Machine-learning estimates, not calculations

When Ag at the Si position next to Li in an interstitial position in quartz (silicon dioxide) in P3221 is calculated with ML-estimated DFT-HSE06, the complex binding energy for EF = Ev + Eg/2 (energy released on pairing) is 3.01 eV.